Neural-network predictions for materials that may not exist

With ML-r²SCAN, we obtain for an isolated Sc solute atom in fcc Au a ΔH_sol (elemental solute reference) of -2.52 eV.

Calculations on a dilute Ti solute in Ir (Fm-3m) with ML-r²SCAN yield a ΔH_sol (elemental solute reference) of -2.86 eV.

With ML-r²SCAN, we obtain for an isolated S solute atom in Sb (Fm3̄m) a ΔH_sol (elemental solute reference) of 0.14 eV.

With ML-r²SCAN, we obtain for an isolated Nb solute atom in Zr (P6₃/mmc) a ΔH_sol (elemental solute reference) of 0.69 eV.